Estimated by a model fitted to DFT

I-4 InPS4(100) on Pnma CaZrO3(010) by ML-estimated r2SCAN+rVV10 => work of separation 0.46 J/m²
cubic HfC (100) deposited on tetragonal Rb₂CaH₄ (001) by ML-estimated r2SCAN+rVV10 (remark: this method failed a lab check: work of separation) => work of separation 0.52 J/m²
orthorhombic ZrSi₂ (021) deposited on rhombohedral Fe₂O₃ (0001) by ML-estimated r2SCAN+rVV10 (remark: this method failed a lab check: work of separation) => work of separation 1.77 J/m²
I4/mmm Hf3Te2(001) on Cmcm ZrSi2(021) by ML-estimated r2SCAN+rVV10 => work of separation 0.46 J/m²